Estimates, from a fitted model

Columns: ML-estimated thermal conductivity [W/(m K)]; ML-estimated characteristic Debye temperature [K]
Eu4SiGe3, 2.0 230
Nb0.19Ge0.81Te2, 0.9 173
S15Se3Sn3Tb6Yb2, 1.0 260
BiCoSeO, 3.3 207
CaZnC2O6, 3.1 513
Na4GeS4, 1.4 277
Cu3NbS3.87Se0.13 [No. 215], 3.7 290
Nb4SiO4, 13 525
PbFBr0.52I0.48, 0.52 138
AgPSeO, 0.78 186
SnTe4Zr [No. 36], 1.0 172
BiMnSrS3F, 0.9 242
Zr0.44Ti0.56Te3 [No. 11], 5.9 184
lithium chlorate (LiClO3), 1.7 352
Bi2Zn2Yb, 1.9 164
MgFCaBiSe3, 0.9 235